Estimated by a model fitted to DFT

Compound & Space group & Case & Functional & Result \\
\hline
InGaZnO4 & P2/m & single Cd atom replacing Ga paired with one Sn atom in place of a host Zn atom at nearest-neighbour distance, an ordered alloy & surrogate HSE06 & energy released by the reaction Cd_Ga(0) + Sn_Zn(+2) → Cd_Ga–Sn_Zn(+2) 0.14 eV \\
zinc-blende SiGe & F-43m & Re_Si substitution paired with an oxygen atom at an interstitial site, an ordered alloy & surrogate HSE06 & binding energy (attraction positive) for Re_Si(+1) + O_i(0) → Re_Si–O_i(+1) 0.39 eV \\
bulk 2H-MoS2 & - & F-on-S substitution and the La-on-Mo substitution side by side & ML-HSE06 & binding energy (positive if they attract) (F_S(+1) + La_Mo(-1) → F_S–La_Mo(0)) 1.55 eV \\
silicon & - & Ge occupying one Si site immediately neighbouring one Cl atom in place of a host Si atom & estimated HSE06 & Fermi-level-dependent binding energy at the valence band's top 0.14 eV \\
zinc-blende AlAs & F-43m & F_As-Se_As pair & ML-HSE06 & binding energy with the Fermi level at mid-gap 0.5 eV \\
monoclinic HfO2 & - & complex of an In_Hf substitution and Mo on the Hf site & estimated HSE06 & complex binding energy for total charge +1 0.58 eV \\
wurtzite GaN & P63mc & complex of O in place of one N atom and interstitial Be & ML-estimated HSE06 & binding energy associated with O_N(+1) + Be_i(+2) → O_N–Be_i(+3) -1.23 eV \\
bixbyite In2O3 & Ia-3 & vacancy of In next to interstitial vanadium (V, which isn't a vacancy) & ML-predicted HSE06 & binding energy (positive if they attract) (between neutral defects) 5.83 eV \\
corundum (Al2O3) & - & nearest-neighbor pair of Li substituting for Al and substitutional Li on the Al sublattice & surrogate HSE06 & binding energy (attraction positive) for Li_Al(0) + Li_Al(+1) → Li_Al–Li_Al(+1) 1.21 eV \\
4H-SiC & P63mc & zirconium on the silicon site next to interstitial cobalt & ML-estimated HSE06 & binding energy (positive if they attract) (Zr_Si(0) + Co_i(0) → Zr_Si–Co_i(0)) 0.77 eV \\
hexagonal BN & - & V_B defect immediately neighbouring the Sc_B substitutional defect & surrogate HSE06 & binding energy (positive if they attract) (Sc_B(+1) + v_B(0) → Sc_B–v_B(+1)) 3.89 eV \\
Si2N2O & Cmc21 & complex of interstitial Na and O substituting for N at nearest-neighbour separation & ML-estimated HSE06 & binding energy of the +2 complex -1.11 eV \\